ML-r²SCAN predicts that Ca<sub>2</sub>Y<sub>4</sub>Ti<sub>2</sub>V<sub>4</sub>B<sub>9</sub> (space group I4/mmm) has a formation energy of -0.50 eV per atom.
ML-r²SCAN+rVV10 gives MgIn<sub>2</sub>SnP<sub>4</sub> (space group Pmn2<sub>1</sub>) (temperature: 300) a mean lattice thermal conductivity with one isotope of each element at 300 K by the Boltzmann equation in r2SCAN of 24.2 W/(m K).
ML-r²SCAN+rVV10 predicts that amorphous In56Ge37Cr7 oxide (remark: a learned potential made the glass) has a formation energy of -1.84 eV/atom.
an ML model of a learned potential gives Ti–Si–O–N glass (19.9 at.% Ti, 16.3 at.% Si, 46.6 at.% O and 17.2 at.% N) a density of 3.46 g/cm³.